# Estimates from a network trained on simulations for materials that may not exist (not first-principles results)

* bilayer SAs: ML-r2SCAN+rVV10 (remark: this method failed a lab check) work of separation W_sep 0.279 J/m2
* Ba2OTe (001) (P4/nmm)/MnTiO3 (01-12) (R-3) stack: ML-r2SCAN+rVV10 with HSE06 band edges valence band offset of Ba2OTe with respect to MnTiO3 0.73 eV
* bilayer NbFeTe4: ML-r2SCAN+rVV10 (remark: this method failed a lab check) work of separation W_sep 0.365 J/m2
* melt-quenched amorphous Ge0.85Ta0.15O2.075: ML-r2SCAN (remark: a learned potential made the glass) formation energy per atom -2.25 eV/atom
* interface between Ta (110) and RuO2 (101) (rutile type): ML-r2SCAN+rVV10 (remark: this method failed a lab check) W_sep 5.32 J/m2
* Ag2ZrWO6 in Cm, (100) slab: ML-PBEsol surface energy 0.68 J/m2
* amorphous Hf43La42Ta15 oxide: ML-r2SCAN with HSE06's shift (remark: a learned potential made the glass; this method failed a lab check) predicted optical band gap Eg from the Tauc plot 5.22 eV
* Sr2La4Si9Au18 in I-42m: ML-r2SCAN ħω_p 2.57 eV
* NaIn(IO3)4 in P21/c: ML-HSE06 predicted band gap 4.71 eV
* CdZn2 in Imma, (001) slab: ML-r2SCAN work function φ 4.08 eV
* melt-quenched amorphous Hf0.59Ti0.41O2: ML-r2SCAN (remark: a learned potential made the glass) zero-frequency dielectric constant 22.7
* FeCoNi2B2 in Fmm2, (101) slab: ML-r2SCAN surface energy 2.59 J/m2
* YBi3O4F4 in Pnma: ML-r2SCAN (remark: without LO-TO splitting) highest optical phonon frequency at Γ 569 cm⁻¹
* amorphous Si17Ge27Sb8S48: ML-r2SCAN+D3 (remark: a learned potential made the glass) predicted band gap (tail states excluded) 1.72 eV
* CoMo8W3 in I4/mmm: ML-PBEsol electron-phonon resistivity at 300 K 14.3 μΩ·cm
* CaY2Ag3 in P-3m1: ML-r2SCAN ħω_p 4.12 eV